Calculated results with some random noise added

With approximate HSE06, we obtain for a vacant Si site beside an O_C substitution in 4H-SiC (remark: v_Si can rearrange into a lower defect) a neutral complex dissociation energy of 5.71 eV.

Calculations on the S-on-O substitution and Ge on the Si sublattice side by side in α-quartz SiO2 with approximate HSE06 yield a binding energy associated with Ge_Si(0) + S_O(+1) → Ge_Si–S_O(+1) of 0.04 eV.

With approximate HSE06, we obtain for Sn replacing a Hf atom paired with interstitial F in monoclinic HfO2 (remark: Sn_Hf–F_i(+1) can rearrange into a lower defect; Sn_Hf–F_i(+1) is lower with its parts further apart; Sn_Hf–F_i can rearrange into a lower defect; F_i(+1) can rearrange into a lower defect; F_i can rearrange into a lower defect) a stabilization energy of the pair in Sn_Hf(0) + F_i(+1) → Sn_Hf–F_i(+1) of 0.09 eV.

Calculations on a vacant Al site and substitutional Zn on the Al site side by side in wurtzite AlN with approximate HSE06 (remark: Zn_Al–v_Al(-4) may not be converged; Zn_Al–v_Al can rearrange into a lower defect; v_Al can rearrange into a lower defect) yield a Fermi-level-dependent binding energy at the conduction band's bottom of -1.95 eV.

Calculations on a vacancy on the Si sublattice in the first coordination shell of As at a site normally held by Si in silicon with approximate HSE06 (remark: the host may rearrange around v_Si(-2)) yield a binding energy (positive if they attract) (As_Si(+1) + v_Si(-2) → As_Si–v_Si(-1)) of 1.63 eV.

With approximate HSE06, we obtain for a Sn_C substitution beside Mg at a C site in diamond (C) a fixed-charge binding energy (q = -2) of 0.45 eV.

With approximate HSE06, we obtain for a lithium atom occupying a gallium site beside a boron atom occupying a gallium site in wurtzite GaN (space group P63mc) (remark: the host may rearrange around B_Ga–Li_Ga(+1)) a transition level for +1/0 relative to the VBM of 0.41 eV.

Calculations on F at an O site next to a Mg_Al substitution in α-Al2O3 (space group R-3c) with approximate HSE06 yield an association energy for F_O(-1) + Mg_Al(-1) → F_O–Mg_Al(-2) of 0.14 eV.